Values estimated by a neural network for materials that may not exist

1. AlAs0.1875Sb0.8125/GaSb on AlAs0.125Sb0.875(110): ML-HSE06 with spin–orbit coupling (remark: this method failed a lab check) hole barrier from the first layer into the second -0.56 eV
2. InFe3Te4 (space group R3m): ML-r2SCAN electronic permittivity by r2SCAN 11.3
3. BaSbSe₂S(011) (space group #14), from the bulk band edges: ML-HSE06 ionization potential 4.67 eV
4. film of cubic Mg₂Ge(110) on double perovskite Ca₃WO₆(101̄): ML-r²SCAN+rVV10 (remark: this method failed a lab check) work of separation 1.56 J/m²
5. MgTiRuSn (space group #216): ML-r2SCAN electronic permittivity by r2SCAN 22.8
6. Cu2CTe3 (space group P21/m), (011) surface: ML-r²SCAN+rVV10 surface energy 0.23 J/m2
7. β-Al1.25Ga0.75O3/β-Al0.5In0.5GaO3 on β-Ga2O3(010): an ML model of a dielectric-dependent hybrid with spin–orbit coupling (remark: this method failed a lab check) electron barrier from the first layer into the second -1.40 eV
8. Sc4Al4F27 (space group P-1), (001) surface: ML-r2SCAN ionization potential 9.37 eV
9. K₄WO₅(530) (space group #79): ML-r2SCAN ionization potential 3.22 eV
10. ordered Hf₀.₈₇₅Zr₀.₁₂₅O₂ (space group #2), Nb dopant on a Zr site (NbZr): ML-DD-RSH-CAM (remark: further charges may be stable) transition level above valence band (+1/0) 4.07 eV
11. CaTi₁₂Si₄O₂₇(0001) (space group #147), from the bulk band edges: ML-r2SCAN ionization potential 4.07 eV
12. amorphous Si46B36La18 oxynitride with 45% N: ML-r²SCAN+rVV10 (remark: a learned potential made the glass) formation energy -2.12 eV/atom
13. Ge₀.₅Ta₀.₅O₁.₉₃N₀.₂₁ deposited on InGaP₂: ML-r²SCAN with hybrid band edges (remark: a learned potential made the glass; this method failed a lab check) electron barrier 1.30 eV
14. SrZr₂F₁₀ (space group #15), F-site vacancy (VF): ML-DD-RSH-CAM (remark: further charges may be stable) transition level above valence band (+1/0) 8.95 eV
15. AlGaSbS₄ (space group #114): ML-r²SCANh static dielectric constant 13.5
16. Bi₃SbS₆ (space group #11), Bi-site vacancy (VBi), under the most favorable growth conditions for the defect: ML-r²SCAN with HSE06 band edges (remark: further charges may be stable) formation energy with Fermi level in mid gap 1.02 eV
17. K₄TeH₂ (space group #139): ML-DD-r²SCANH with spin-orbit coupling estimated band gap 4.66 eV
18. SiGe (Ge fraction 0.6875)–Si₀.₃₇₅Ge₀.₅₉₃₇₅Sn₀.₀₃₁₂₅ heterointerface grown on Si₀.₇₅Ge₀.₂₅(110): ML-HSE06 with spin–orbit coupling (remark: this method failed a lab check) electron barrier from the first layer into the second -0.08 eV
19. HgCd3Te4 (space group P-4m2), at 300 K: ML-r²SCAN+rVV10 isotopically pure lattice thermal conductivity 1.07 W/(m K)
20. SrCaMn₂Cu₂O₈ (space group #26): ML-r2SCAN estimated band gap 0.09 eV
21. ordered CdSe₀.₂₅S₀.₇₅ (space group #160): ML-r2SCAN estimated band gap 1.18 eV
22. Hf/AlGaN₂(101̄0) interface: ML-r2SCAN interface energy -2.17 J/m²
23. a-Co–Fe–B (71 at.% Co, 19 at.% Fe and 10 at.% B): ML-r2SCAN (remark: a learned potential made the glass) density 8.39 g/cm³
24. LiIrSiS₄(101) (space group #74), from the bulk band edges: ML-HSE06 ionization potential 5.58 eV
25. non-crystalline Al₀.₅₆Hf₀.₃₇Zr₀.₀₇Ox: ML-r²SCAN with HSE06's shift (remark: a learned potential made the glass; this method failed a lab check) estimated Tauc gap 5.66 eV
26. Zr₂Pt₂GaSb (space group #122), N dopant on a Sb site (NSb): ML-r²SCAN with HSE06 band edges (remark: further charges may be stable) transition level above valence band (+1/0) 0.26 eV
27. HfO₂ with an Os₃Sn overlayer: ML-r2SCAN (remark: a learned potential made the glass; this method failed a lab check) effective work function 4.41 eV
28. K₂Zn(NH₂)₄ (potassium ammonozincate) (space group #14): ML-r²SCANh formation energy -0.42 eV/atom
29. HfO₂ with a crystalline Mo₃ZrN₄ overlayer, interfacial oxygen 2 nm⁻²: ML-r2SCAN (remark: a learned potential made the glass) unrelaxed work of separation 3.65 J/m²
30. CrPS₃ (space group #12), As dopant on a Cr site (AsCr): ML-r²SCAN+rVV10 with HSE06 band edges (remark: further charges may be stable) transition level above valence band (0/-1) 1.03 eV
31. B₂O₃ (diboron trioxide) (space group #60): ML-r2SCAN formation energy -2.50 eV/atom
32. Fr₂LiAcF₆ (space group #225): ML-r2SCAN hole mass 4.6 m_e